Estimates for ideal, clean interfaces

| Compound | Theory | Remark | Result |
|---|---|---|---|
| F-43m GaAs(110)/Fm-3m K$_{2}$O(111) | ML-predicted r2SCAN+rVV10 | - | work per unit area to separate the interface into two free surfaces 0.33 J/m^2 |
| matlockite-type BiOCl(001) covered by Mo(110) | ML-predicted r2SCAN+rVV10 | this method failed a lab check: a work of adhesion's change between two substrates | reversible work per unit area to separate the interface into two free surfaces 0.77 J/m^2 |
| P3$_{1}$12 V$_{6}$C$_{5}$(0001)/Fm-3m PtIn$_{2}$(111) | ML-predicted r2SCAN+rVV10 | - | work per unit area to separate the interface into two free surfaces 2.25 J/m^2 |
| M′-fergusonite-type YTaO$_{4}$(010) covered by Sb(0001) | ML-predicted r2SCAN+rVV10 | this method failed a lab check: a work of adhesion's change between two substrates | reversible work per unit area to separate the interface into two free surfaces 0.34 J/m^2 |
| Fm-3m YSe(100)/R-3m MoB$_{2}$(01-12) | ML-predicted r2SCAN+rVV10 | - | work per unit area to separate the interface into two free surfaces 2.2 J/m^2 |
| Im-3m Ra(110)/Pbcn V$_{2}$C(110) | ML-predicted r2SCAN+rVV10 | - | work per unit area to separate the interface into two free surfaces 2.05 J/m^2 |
| P6322 Ni3N(0001) on P63/mmc LiO(10-10) | ML-predicted r2SCAN+rVV10 | this method failed a lab check: work of separation | work per unit area to separate the interface into two free surfaces 0.64 J/m^2 |
| P6/mmm YCu$_{5}$(0001)/Im-3m Cs(111) | ML-predicted r2SCAN+rVV10 | - | work per unit area to separate the interface into two free surfaces 0.84 J/m^2 |
| spinel-type ZnGa$_{2}$O$_{4}$(001) covered by Tl(0001) | ML-predicted r2SCAN+rVV10 | this method failed a lab check: a work of adhesion's change between two substrates | reversible work per unit area to separate the interface into two free surfaces 0.85 J/m^2 |
| P6/mmm NbAu2(11-20) on Fd-3m Ge(111) | ML-predicted r2SCAN+rVV10 | this method failed a lab check: work of separation | work per unit area to separate the interface into two free surfaces 2.52 J/m^2 |
| R3m InSe(0001)/P-31m InSiTe$_{3}$(0001) | ML-predicted r2SCAN+rVV10 | - | work per unit area to separate the interface into two free surfaces 0.29 J/m^2 |
| P6/mmm CoSn(0001)/Cmc2$_{1}$ Al$_{4}$CO$_{4}$(110) | ML-predicted r2SCAN+rVV10 | this method failed a lab check: work of separation | work per unit area to separate the interface into two free surfaces 1.06 J/m^2 |
| P-6m2 WC(10-11)/P6/mmm MgB$_{2}$(0001) | ML-predicted r2SCAN+rVV10 | - | work per unit area to separate the interface into two free surfaces 5.23 J/m^2 |
| P6/mmm YSi$_{2}$(10-11)/Cmcm Ca$_{3}$VN$_{3}$(001) | ML-predicted r2SCAN+rVV10 | this method failed a lab check: work of separation | work per unit area to separate the interface into two free surfaces 1.42 J/m^2 |
| Im-3m Mo(110) on P3112 V6C5(0001) | ML-predicted r2SCAN+rVV10 | - | work per unit area to separate the interface into two free surfaces 6.06 J/m^2 |
| P4$_{2}$/mnm GeO$_{2}$(110)/R3c Ag$_{3}$AsSe$_{3}$(11-20) | ML-predicted r2SCAN+rVV10 | - | work per unit area to separate the interface into two free surfaces 0.5 J/m^2 |
| I4/mcm Cr$_{5}$B$_{3}$(112)/R-3m KLaO$_{2}$(0001) | ML-predicted r2SCAN+rVV10 | this method failed a lab check: work of separation | work per unit area to separate the interface into two free surfaces 0.89 J/m^2 |
| Ga(010) on MgWO4(−111) (wolframite structure) | ML-predicted r2SCAN+rVV10 | this method failed a lab check: a work of adhesion's change between two substrates | reversible work per unit area to separate the interface into two free surfaces 0.67 J/m^2 |
| P4/mbm Nb$_{3}$Si$_{2}$(110)/R-3m MoB$_{2}$(01-12) | ML-predicted r2SCAN+rVV10 | - | work per unit area to separate the interface into two free surfaces 4.1 J/m^2 |
| Cmcm HfSi$_{2}$(001)/Pbcn BiVO$_{4}$(010) | ML-predicted r2SCAN+rVV10 | this method failed a lab check: work of separation | work per unit area to separate the interface into two free surfaces 1.43 J/m^2 |
| Fm-3m La(111)/R-3 ZnGeO$_{3}$(0001) | ML-predicted r2SCAN+rVV10 | this method failed a lab check: work of separation | work per unit area to separate the interface into two free surfaces 2.21 J/m^2 |
| zircon-type YVO$_{4}$(110) covered by Al(111) | ML-predicted r2SCAN+rVV10 | this method failed a lab check: a work of adhesion's change between two substrates | reversible work per unit area to separate the interface into two free surfaces 0.81 J/m^2 |
| Pm-3m TbHg(110)/P-3m1 Ho$_{2}$O$_{2}$Se(01-11) | ML-predicted r2SCAN+rVV10 | this method failed a lab check: work of separation | work per unit area to separate the interface into two free surfaces 1.68 J/m^2 |
| R-3m Sr$_{2}$NI(0001)/P4/nmm CaHI(001) | ML-predicted r2SCAN+rVV10 | - | work per unit area to separate the interface into two free surfaces 0.15 J/m^2 |
| R-3 CaSnO$_{3}$(01-12)/Pnma SrHfO$_{3}$(101) | ML-predicted r2SCAN+rVV10 | - | work per unit area to separate the interface into two free surfaces 2.39 J/m^2 |
| Fd-3m YPt$_{2}$(110)/P4/nmm HfSiS(001) | ML-predicted r2SCAN+rVV10 | - | work per unit area to separate the interface into two free surfaces 1.2 J/m^2 |
| Cmc2$_{1}$ BaMgF$_{4}$(010)/I4/mmm Ba$_{2}$ZnN$_{2}$(001) | ML-predicted r2SCAN+rVV10 | - | work per unit area to separate the interface into two free surfaces 0.65 J/m^2 |
| Fm-3m Ni(111)/P6$_{3}$/m Ti$_{3}$Se$_{4}$(11-20) | ML-predicted r2SCAN+rVV10 | - | work per unit area to separate the interface into two free surfaces 1.83 J/m^2 |
| P-6m2 MoP(0001) on Pnma SrZnO2(001) | ML-predicted r2SCAN+rVV10 | this method failed a lab check: work of separation | work per unit area to separate the interface into two free surfaces 2.64 J/m^2 |
| Fm-3m ZrB$_{12}$(111)/F-43m CdTe(110) | ML-predicted r2SCAN+rVV10 | this method failed a lab check: work of separation | work per unit area to separate the interface into two free surfaces 0.94 J/m^2 |
| Ta-terminated CuAl2-type Ta$_{2}$B(001) covered by CuPd(110) | ML-predicted r2SCAN+rVV10 | this method has passed no lab check, and failed one on pairs that react | reversible work per unit area to separate the interface into two free surfaces 4.68 J/m^2 |
| Pnma NiGe(101) on P63/mmc V2AlC(10-10) | ML-predicted r2SCAN+rVV10 | - | work per unit area to separate the interface into two free surfaces 2.35 J/m^2 |